# Learned estimates of DFT results for known or invented materials (not simulated directly)

Crystal; Theory; Remark; φ_Bn [eV]
monolayer h-BN on Sb(01-12); ML-r2SCAN+rVV10 with HSE06 band edges; this method failed a lab check; 3.00
monolayer HfS2 on Ti(0001); ML-r2SCAN+rVV10 with HSE06 band edges; this method failed a lab check; 0.56
PdBi2/MoSSe monolayer (Se side down); ML-r2SCAN+rVV10 with HSE06 band edges; this method failed a lab check; 0.51
CoSi2(111)/MoSSe monolayer (Se side down); ML-r2SCAN+rVV10 with HSE06 band edges; this method failed a lab check; 1.41
WSi2(110)/Sb2Te3 monolayer; ML-r2SCAN+rVV10 with HSE06 band edges; this method failed a lab check; -0.22
monolayer GeSe on Ni(111); ML-r2SCAN+rVV10 with HSE06 band edges; this method failed a lab check; 0.88
PdBi2/WSi2N4 monolayer; ML-r2SCAN+rVV10 with HSE06 band edges; this method failed a lab check; 0.69
TaS2/PdSe2 monolayer; ML-r2SCAN+rVV10 with HSE06 band edges; this method failed a lab check; 1.82
monolayer PdS2 on TaN(110); ML-r2SCAN+rVV10 with HSE06 band edges; this method failed a lab check; 1.17
Ti(10-11)/Bi2Se3 monolayer; ML-r2SCAN+rVV10 with HSE06 band edges; this method failed a lab check; -0.48
monolayer arsenene on TaSe2; ML-r2SCAN+rVV10 with HSE06 band edges; this method failed a lab check; 1.68
NiTe2/ZrS3 monolayer; ML-r2SCAN+rVV10 with HSE06 band edges; this method failed a lab check; 0.19
monolayer Bi2Se3 on Ru(10-11); ML-r2SCAN+rVV10 with HSE06 band edges; this method failed a lab check; -0.52
Pd(111)/MoS2 monolayer; ML-r2SCAN+rVV10 with HSE06 band edges; this method failed a lab check; 0.93
monolayer ZrS3 on Cd(10-10); ML-r2SCAN+rVV10 with HSE06 band edges; this method failed a lab check; 0.05
Ru(11-20)/HfS2 monolayer; ML-r2SCAN+rVV10 with HSE06 band edges; this method failed a lab check; 0.63
Tl(0001)/InSe monolayer; ML-r2SCAN+rVV10 with HSE06 band edges; this method failed a lab check; 0.04
monolayer antimonene on Sc(10-10); ML-r2SCAN+rVV10 with HSE06 band edges; this method failed a lab check; 1.27
Fe(100)/α-In2Se3 monolayer (tetrahedral In down); ML-r2SCAN+rVV10 with HSE06 band edges; this method failed a lab check; 0.38
monolayer MoSe2 on Ti(10-11); ML-r2SCAN+rVV10 with HSE06 band edges; this method failed a lab check; 0.88
monolayer SnS on PdTe2; ML-r2SCAN+rVV10 with HSE06 band edges; this method failed a lab check; 1.31
monolayer MoSSe (Se side down) on WSi2(110); ML-r2SCAN+rVV10 with HSE06 band edges; this method failed a lab check; 0.70
TaN(110)/MoSSe monolayer (S side down); ML-r2SCAN+rVV10 with HSE06 band edges; this method failed a lab check; 0.52
ZrTe2/Bi2Se3 monolayer; ML-r2SCAN+rVV10 with HSE06 band edges; this method failed a lab check; -0.36